Surrogate-model predictions (not calculations):

When ordered ZnTe$_{0.875}$S$_{0.125}$ (F$\bar{4}$3m) is calculated with ML-DFT (r2SCAN), the electron polaron mass is 0.13 m_e. We ran ML-DFT (r2SCAN) on BiZnO(PO$_{4}$) (P2$_{1}$/c) and found that its electron polaron mass is 2.6 m_e. When Sr$_{3}$In$_{2}$As$_{4}$ (C2/c) is calculated with ML-DFT (r2SCAN), the electron polaron mass is 0.19 m_e. We ran ML-r²SCAN+rVV10 and r²SCAN on Na$_{3}$Ca$_{3}$InSb$_{4}$ (P6$_{3}$mc) and found that its electron polaron mass is 0.35 m_e. When Sc$_{2}$InS$_{4}$ (C2) is calculated with ML-r²SCAN+rVV10 and r²SCAN, the electron polaron mass is 1.2 m_e. When K$_{2}$GeN$_{2}$ (C2/m) is calculated with ML-DFT (r2SCAN), the electron polaron mass is 0.5 m_e. We ran ML-r²SCAN+rVV10 and r²SCAN on LaSbS3 (P21/m) and found that its electron polaron mass is 0.7 m_e. We ran ML-DFT (r2SCAN) on Li$_{2}$SrSiS$_{4}$ (I$\bar{4}$2m) and found that its electron polaron mass is 0.6 m_e. When Rb$_{3}$CoBr$_{5}$ (I4/mcm) is calculated with ML-r²SCAN+rVV10 and r²SCAN, the electron polaron mass is 12 m_e. We ran ML-DFT (r2SCAN) on Sr$_{3}$Al$_{2}$P$_{4}$ (C2/c) and found that its electron polaron mass is 1.0 m_e. We ran ML-DFT (r2SCAN) on Ba$_{2}$Sn$_{3}$O$_{8}$ (C2/m) and found that its electron polaron mass is 0.5 m_e. We ran ML-DFT (r2SCAN) on CdCu$_{4}$Se$_{4}$S (Imm2) and found that its electron polaron mass is 0.5 m_e. When AsON (P21/c) is calculated with ML-DFT (r2SCAN), the electron polaron mass is 0.9 m_e. We ran ML-DFT (r2SCAN) on Ba3Al2P4 (C2/c) and found that its electron polaron mass is 1.1 m_e. We ran ML-r²SCAN+rVV10 and r²SCAN on SiSe (Cmc2$_{1}$) and found that its electron polaron mass is 0.35 m_e. When Sr3Sb2Te2O4 (R-3m) is calculated with ML-r²SCAN+rVV10 and r²SCAN, the electron polaron mass is 0.5 m_e. When Pb$_{3}$B$_{4}$ (P4$_{2}$/mbc) is calculated with ML-DFT (r2SCAN), the electron polaron mass is 0.38 m_e. We ran ML-DFT (r2SCAN) on Pr$_{4}$SO$_{3}$F$_{4}$ (P1) and found that its electron polaron mass is 3.3 m_e. When Li$_{2}$AlH$_{5}$ (Cmcm) is calculated with ML-DFT (r2SCAN), the electron polaron mass is 0.7 m_e. When Zn(NCs$_{3}$)CO$_{3}$ (Pna2$_{1}$) is calculated with ML-r²SCAN+rVV10 and r²SCAN, the electron polaron mass is 1.0 m_e. When Na$_{4}$Ca$_{3}$Ga$_{2}$GeO$_{10}$ (P$\bar{1}$) is calculated with ML-DFT (r2SCAN), the electron polaron mass is 0.7 m_e. When Li$_{4}$Sc$_{3}$Si$_{3}$O$_{12}$Br (P$\bar{4}$3n) is calculated with ML-DFT (r2SCAN), the electron polaron mass is 4 m_e. When In5SnAuSe2S8 (P1) is calculated with ML-DFT (r2SCAN), the electron polaron mass is 0.25 m_e. We ran ML-r²SCAN+rVV10 and r²SCAN on PbSe$_{3}$ (P2$_{1}$/m) and found that its electron polaron mass is 0.23 m_e. We ran ML-r²SCAN+rVV10 and r²SCAN on YCuTeS (P3m1) and found that its electron polaron mass is 0.8 m_e. We ran ML-r²SCAN+rVV10 and r²SCAN on Ga14CuAgTe12Se4 (C2) and found that its electron polaron mass is 0.15 m_e. We ran ML-DFT (r2SCAN) on NiGe$_{4}$O$_{9}$ (P321) and found that its electron polaron mass is 0.4 m_e. We ran ML-DFT (r2SCAN) on Zn$_{2}$CO$_{4}$ (R$\bar{3}$) and found that its electron polaron mass is 0.8 m_e. When C$_{44}$H$_{26}$ (P$\bar{1}$) is calculated with ML-DFT (r2SCAN), the electron polaron mass is 2.5 m_e. When Ge3Se2Cl2 (I213) is calculated with ML-r²SCAN+rVV10 and r²SCAN, the electron polaron mass is 1.3 m_e.